Neural-network predictions (not simulated directly)

## MnI4 (Pa-3)
ML-HSE06+D3 results
estimated electronic band gap: 1.4 eV

## Ga3Te2 (C2/m)
ML-HSE06 + spin-orbit coupling results
m_h*: 0.3 m_0

## RbLaO2 (10-14) covered by hexagonal CuAlO2 (10-10)
ML-r2SCAN+rVV10 results
remark: this method failed a lab check
ideal work of separation: 0.7 J/m2

## Mg4GaPtN2 (I4mm), neutral N vacancy, N-rich
ML-r²SCAN results
formation energy E_f: 1.9 eV

## amorphous Al0.9Y0.1O0.91N0.39–GaN interface
ML-r2SCAN with hybrid band edges results
remark: a learned potential made the glass; this method failed a lab check
conduction band offset (CBO, barrier for electrons): 1.8 eV

## BaSr2O3 (P-3m1), (01-11) surface, from the bulk band edges
ML-r²SCAN results
ionization potential: 3.5 eV

## Hf2TiAl (Fm-3m), (331) surface
ML-r²SCAN results
surface formation energy: 2.0 J/m2

## Pm-3m FeCo(110) on P-3m1 AgScSe2(10-10)
ML-r2SCAN+rVV10 with HSE06 band edges results
remark: this method failed a lab check
φ_Bn: 0.6 eV